Machine-learning estimates, not calculations

1. 4H-SiC [P63mc], first-neighbour pair formed by a single O atom replacing C and the Sc-on-Si substitution: ML-HSE06 binding energy of the complex formed via O_C(+2) + Sc_Si(-1) → O_C–Sc_Si(+1) 2.41 eV
2. Ge, diffusing Ru interstitials [0], diamond-cubic: estimated r2SCAN migration barrier 0.74 eV
3. rock-salt MgO, complex of an extra, interstitial Cl atom and a H interstitial: ML-predicted HSE06 binding energy evaluated at the conduction band's bottom 0.05 eV
4. Si-I, Cr_Si-N_i pair: ML-predicted HSE06 binding energy for E_F pinned at the valence band's top 0.74 eV
5. beta-Ga2O3 [C2/m], C_O substitution beside B substituting for Ga: ML-predicted HSE06 energy released by the reaction B_Ga(0) + C_O(+4) → B_Ga–C_O(+4) 1.54 eV
6. cubic GaP, K at a Ga site beside Cl on the P site: ML-HSE06 (remark: shallow levels aren't counted) ε(-1/-2) measured down from the conduction band edge 0.06 eV
7. HfZrO4 [Pc], O interstitial beside Si substituting for Zr, an ordered alloy: ML-predicted HSE06 complex binding energy for total charge +2 1.21 eV
8. c-In2O3, Ge in place of one In atom paired with interstitial Ni: surrogate HSE06 binding energy when E_F lies at the conduction band's bottom 0.35 eV
9. monoclinic HfO2 [P21/c], 1NN complex of a single B atom replacing Hf with a single Al atom replacing Hf: ML-HSE06 (remark: shallow levels aren't counted) thermodynamic -2/-3 level above the valence band 5.53 eV
10. hexagonal GaN, Nb at a site normally held by Ga next to C substituting for Ga: estimated HSE06 binding energy for C_Ga(+1) + Nb_Ga(0) + e⁻ → C_Ga–Nb_Ga(0) 1.01 eV
11. α-Al2O3, Se_O-Cu_i pair: ML-HSE06 binding energy of the pair in charge state -1 0.88 eV
12. wurtzite AlN, interstitial Re carrying total charge +3: ML-HSE06 migration enthalpy 2.47 eV
13. β-Si3N4, nearest-neighbour pair of Zr substituting for Si and Ge substituting for Si: ML-estimated HSE06 pair binding energy at total charge -2 0.65 eV
14. Ru, substitutional Ba on the Ru sublattice diffusing with a Ru vacancy, hcp: ML-predicted r2SCAN migration barrier 2.74 eV
15. hexagonal BN, C_N-P_N pair: ML-HSE06 (remark: shallow levels aren't counted) 0/-1 thermodynamic level (from VBM) 2.55 eV
16. zinc-blende GaAs, one Te atom in place of a host As atom directly beside Nb on the Ga sublattice: estimated HSE06 stabilization energy of the pair in Nb_Ga(+1) + Te_As(+1) → Nb_Ga–Te_As(+2) -0.21 eV